Surrogate-model predictions

According to estimated r2SCAN+rVV10, tin (110) deposited on Bi2Te2S (0001) (remark: this method failed a lab check: work of separation) has a work of separation of 0.34 J/m2.

According to estimated r2SCAN+rVV10, rhombohedral germanium telluride (11-20) deposited on iron diarsenide (010) has a work of separation of 0.72 J/m2.

According to estimated r2SCAN+rVV10, magnesium oxide (100) deposited on RbYS2 (0001) has a work of separation of 0.18 J/m2.

At the estimated r2SCAN+rVV10 level, YGa2 (0001) deposited on cubic zirconia (110) (remark: this method failed a lab check: work of separation) shows a work of separation of 2.19 J/m2.

According to estimated r2SCAN+rVV10, lithium oxide (111) deposited on Ag2GeS3 (010) has a work of separation of 0.73 J/m2.

At the estimated r2SCAN+rVV10 level, potassium peroxide (110) deposited on gadolinium niobate (110) shows a work of separation of 1.43 J/m2.

At the estimated r2SCAN+rVV10 level, Fm-3m Rh(110) on Pbcm TlF(001) (remark: this method failed a lab check: work of separation) shows a work of separation of 1.1 J/m2.

At the estimated r2SCAN+rVV10 level, LaRh2 (111) deposited on PdGa (110) shows a work of separation of 3.26 J/m2.